Estimated by a model fitted to DFT

{"compound": "α-Al2O3", "space_group": "R-3c", "system": "beryllium on the aluminum site next to cadmium in place of one aluminum atom", "method": "estimated HSE06", "binding energy of the complex formed via Be_Al(+1) + Cd_Al(0) → Be_Al–Cd_Al(+1) [eV]": 0.7}
{"compound": "monoclinic HfO2", "space_group": "P21/c", "system": "extra, interstitial fluorine atom paired with interstitial nitrogen", "method": "estimated HSE06", "fixed-charge binding energy for F_i(-1) + N_i(+1) → F_i–N_i(0) [eV]": 1.02}
{"compound": "4H-SiC", "system": "In at a site normally held by C with Ge substituting for Si as its nearest neighbour", "method": "ML-HSE06", "remark": "shallow levels aren't counted", "+2/+1 level, VBM-referenced [eV]": 0.4}
{"compound": "wurtzite GaN", "system": "Te on the N site next to a Li interstitial", "method": "surrogate HSE06", "binding energy (positive if they attract) (Fermi level at mid-gap) [eV]": -0.18}
{"compound": "Si", "system": "Cr on interstitial sites carrying total charge 0, diamond-cubic", "method": "estimated r2SCAN", "energy barrier for diffusion (excluding formation) [eV]": 1.02}